Approximate values from a learned model (not simulated directly)

ML-r2SCAN+rVV10 run on NaMg2PoBi5S9 in Pnma finished: magnetic moment = 0.000 μB per atom
ML-DFT-r2SCAN run on Li2GeSeS2 in Imm2 finished: magnetic moment = 0.000 μB per atom
ML-r2SCAN+U run on BaV13O18 in P1 finished: magnetic moment = 0.001 μB per atom
ML-DFT-r2SCAN run on Pr2Rh2Cu in Cmce (remark: 4f moments left out) finished: magnetic moment = 0.000 μB per atom
ML-DFT-r2SCAN run on GeLa31O32Se8S16 in Pmm2 finished: magnetic moment = 0.001 μB per atom
ML-DFT-r2SCAN run on NbHfS2 in I4/mmm finished: magnetic moment = 0.000 μB per atom
ML-DFT-r2SCAN run on Y4Al6Pd3Rh5 in I4/mmm finished: magnetic moment = 0.000 μB per atom
ML-DFT-r2SCAN run on SnBr3 in P2_1/c finished: magnetic moment = 0.000 μB per atom
ML-DFT-r2SCAN run on Cu7Nb16O32 in Pm finished: magnetic moment = 0.004 μB per atom
ML-r2SCAN+U run on Na10PuU3I18Cl6 in P-1 finished: magnetic moment = 0.307 μB per atom
ML-DFT-r2SCAN run on Sc2Cu9Al8 in R-3m finished: magnetic moment = 0.000 μB per atom
ML-r2SCAN+rVV10 run on Ba2MnSb2 in Pnma finished: magnetic moment = 0.000 μB per atom